# Machine-learning estimates for possibly hypothetical materials (not calculations)

Calculations on Al4VO7 [R32, rhombohedral] with ML-r²SCAN+U+rVV10 yield a bulk modulus of 139 GPa.
Calculations on amorphous Si-Al-La-Sr-O (cation ratio Si:Al:La:Sr = 51:23:19:7) with ML-hybrid DFT (HSE06) (remark: a learned potential made the glass) yield an estimated gap with tail states of 5.7 eV.
With ML-DFT (r2SCAN), we obtain for SrTa2F7 [I4_1md, tetragonal] a bulk modulus of 61 GPa.
Calculations on the (110) surface of Y4GaS3 [Pm-3m] with ML-RPBE yield an adsorption energy of H by RPBE of -0.3 eV.